Estimates for ideal, clean interfaces

crystal	theory	remark	work of separation [J/m²]
V2AlC (10-10) grown on Na2Te (110)	ML-predicted r2SCAN+rVV10	this method failed a lab check: work of separation	0.62